Rough figures, taken from calculations and perturbed at random

| Formula | Space group | Case | Method | Remark | Result |
|---|---|---|---|---|---|
| 4H-silicon carbide | - | pair made of a substitutional vanadium impurity at the Si site and interstitial F | approximate DFT-HSE06 | - | association energy for neutral defects (positive means attraction) 2.13 eV |
| AlN (aluminum nitride) | - | Zr_Al–V_Al complex | approximate DFT-HSE06 | v_Al can rearrange into a lower defect | association energy for neutral defects (positive means attraction) 3.96 eV |
| monoclinic hafnia | P2_1/c | Lu_Hf–N_O complex | approximate DFT-HSE06 | - | association energy for EF at the CBM (positive means attraction) -0.7 eV |